Learned estimates of DFT results for known or invented materials (not first-principles results):

Within ML-DFT (r2SCAN), Si6 Ta2 Ti1 (C222, #21) is found to have a heat of formation of -0.5 eV per atom.
Within ML-r2SCAN+rVV10, Te(10-10) (P3121) deposited on Nb2B3(111) (Cmcm) (remark: this method failed a lab check) is found to have an interfacial work of separation of 1.8 J m-2.
Within ML-hybrid DFT (HSE06), the (1-22) face of Li4 Mo5 O17 (P-1, #2) (from the bulk band edges) is found to have an IP of 8.9 eV.
The (11-20) face of As1 In1 Mg2 S2 (P63mc, #186) was studied in ML-r2SCAN+rVV10, where its γ_surf equals 0.6 J m-2.
ordered K2Si0.5Sn0.5SbAs (Pmn21, #31) was studied in ML-r2SCAN and r2SCAN+rVV10, where its static ε_r equals 10.
C5H3ClCuNS (P21/c, #14) was studied in ML-r2SCAN+rVV10, averaged at 300 K, where its average hole effective mass equals 6 m_0.
Within ML-HSE06 with spin–orbit coupling, GaN/Mg0.1875Zn0.8125O on ZnO(0001) (remark: this method failed a lab check) is found to have a valence band offset (first layer relative to the second layer) of 0.1 eV.
Within ML-r2SCAN+rVV10 with HSE06 band edges, Cu3Au(111)/Zr-terminated SrZrO3(010) is found to have an electron barrier height of 2.2 eV.
Within ML-r2SCAN+rVV10, the (10-14) face of Ba2 O16 Zr7 (R-3, #148) is found to have an IP of 6.1 eV.
Within ML-DFT (r2SCAN), CoIn3 on a GaN(000-1) substrate is found to have an interface energy of 1.2 J m-2.
Within ML-DFT (r2SCAN), an Au3Fe electrode on a-HfO2, with 2 interfacial O atoms per nm² (remark: a learned potential made the glass) is found to have an ideal work of separation with unrelaxed surfaces of 2.0 J m-2.
Within ML-r2SCAN+rVV10 with HSE06 band edges, SrTe(100) (Fm-3m) with a ZrTe(11-20) (P-6m2) overlayer (remark: this method failed a lab check) is found to have an electron barrier height of 0.6 eV.